Surrogate-model predictions

With ML-estimated r2SCAN+rVV10, we obtain for Fm-3m Ac(111)/R32 Ni3Se2(10-11) a work of separation of 2.26 J/m^2.

Calculations on Pnma NiSi(111)/I4/mmm ZrH2(112) with ML-estimated r2SCAN+rVV10 yield a work of separation of 2.9 J/m^2.

With ML-estimated r2SCAN+rVV10, we obtain for P3121 IrGe4(10-10) on Pnma TiB(001) a work of separation of 3.44 J/m^2.

Calculations on Fm-3m Pt(110)/Fm-3m Co2FeAl(100) with ML-estimated r2SCAN+rVV10 yield a work of separation of 4.72 J/m^2.

Calculations on I4/mmm Rb2CaH4(001) on F-43m BP(110) with ML-estimated r2SCAN+rVV10 yield a work of separation of 0.39 J/m^2.

With ML-estimated r2SCAN+rVV10, we obtain for C2/m TiO(20-1)/F-43m CuI(110) (remark: this method failed a lab check: work of separation) a work of separation of 1.26 J/m^2.

With ML-estimated r2SCAN+rVV10, we obtain for Fm-3m Co(111)/P-3m1 SrMg2Sb2(0001) (remark: this method failed a lab check: work of separation) a work of separation of 1.58 J/m^2.

Calculations on I-42d CdSnP2(110)/I-42d AgInS2(110) with ML-estimated r2SCAN+rVV10 yield a work of separation of 1.32 J/m^2.